According to an ML model of a dielectric-dependent hybrid with spin–orbit coupling, NaNbO₃/PbTiO₃, pseudomorphic on Y₀.₅Bi₀.₅ScO₃(001) (remark: this method failed a lab check) has a conduction-band edge of PbTiO₃ above that of NaNbO₃ of 0.19 eV.
According to ML-r2SCAN meta-GGA, the (101) surface plane of ErCsO₂ (I4₁/amd, tetragonal) (from the bulk band edges) (remark: 4f levels left out) has a VBM depth below vacuum of 3.08 eV.
At the ML-HSE06 hybrid DFT level, the (101̄0) surface plane of Th₂CsP₃ (P3̄m1, trigonal) (from the bulk band edges) shows a VBM depth below vacuum of 4.10 eV.
At the ML-r2SCAN with HSE06 band edges level, the c-BN (001)/Zr₂Ag interface (remark: this method failed a lab check) shows an n-SBH of 3.09 eV.
At the ML-r2SCAN meta-GGA level, Zn₃ReHf₄ (Pmmm, orthorhombic) shows a shear modulus G of 66 GPa.
According to an ML model of a dielectric-dependent hybrid with spin–orbit coupling, KNbO₃/BaZrO₃, pseudomorphic on La₀.₅Y₀.₅ScO₃(001) (remark: this method failed a lab check) has a conduction-band edge of BaZrO₃ above that of KNbO₃ of 2.02 eV.
According to ML-HSEsol, Tm₁₅AsO₂₄ (R3, rhombohedral) (remark: 4f levels left out) has an estimated band gap of 4.43 eV.
According to ML-r2SCAN meta-GGA, Ni2B on InP(001) has a specific interface energy γi of 0.96 J/m^2.